| compound | functional | remark | W_sep [J/m²] |
|---|---|---|---|
| YMg(100) grown on Ag2SrSnS4(001) [I222], coincidence cell 2 | ML-r²SCAN+rVV10 | this method failed a lab check | 3.14 |
| Co3O4(111) grown on Bi2O2Se(112) | ML-r²SCAN+rVV10 | this method failed a lab check | 1.62 |
| BAs(110) grown on AgCuS(001) | ML-r²SCAN+rVV10 | this method failed a lab check | 1.18 |
| TaN(10-10) [P-6m2] grown on MgF2(100) | ML-r²SCAN+rVV10 | this method failed a lab check | 0.83 |